crystal & symmetry & theory & result \\
\hline
monoclinic Ag$_2$VRhO$_4$ & #10 & ML-r2SCAN+U & enthalpy of formation -1.27 eV/atom \\
monoclinic Y$_2$HfMnV$_2$O$_9$ & #14 & ML-r2SCAN+U & effective mass of electrons 7.8 mₑ \\